A machine-learned model estimated all of the following values to approximate the stated functional; they are not calculations or measurements. Some random noise has been added.

If ML-estimated r2SCAN is used for the Rh (fcc)/Ge(110) heterointerface hosting the Bi-on-Ge substitution (remark: an idealized interface), the resulting energy of segregation (dopant at the optimal interface site minus dopant in the semiconductor) is -1.83 eV.
For the nearest-neighbour pair of an interstitial N atom and Cl at an interstitial site in germanium, the ML-estimated HSE06 neutral-pair binding energy (positive when the pair is more stable than its separate neutral parts) is 1.2 eV.
For a system consisting of a single vanadium atom replacing Zn as a nearest neighbour of the O_Te substitutional defect in ZnTe, the ML-estimated HSE06 neutral-pair binding energy (positive when the pair is more stable than its separate neutral parts) is about 1.2 eV.
For the complex binding energy (sum of the two neutral formation energies minus that of the neutral pair) for Cr at an interstitial site and the H interstitial side by side in GaAs (F-43m), the ML-estimated HSE06 value is 1.43 eV.
The ML-estimated r2SCAN prediction for the segregation energy (dopant energy at the best interface site minus that inside the semiconductor) of Co at an interstitial site at the buried interface of amorphous Ho2Si2O7-covered Si(001) (remark: an idealized interface; a learned potential made the glass) is 0.06 eV.
The ML-estimated HSE06 data give the binding energy (energy released when two neutral defects form a neutral pair) for S occupying one Ge site next to Fe at an interstitial site in SiGe as 1.6 eV.
Within ML-estimated r2SCAN, the work of separation for Ta(110) in contact with baddeleyite-type HfO2(-111) across an interface containing an amount of S equivalent to 0.82 ML (remark: not checked against measurements) comes to about 0.1 J/m².
The best-site segregation energy (interface minus semiconductor interior) obtained with ML-estimated r2SCAN for Pt at an interstitial site at the Si(111) face beneath a layer of Ta2AlC (remark: an idealized interface) is -2.31 eV.
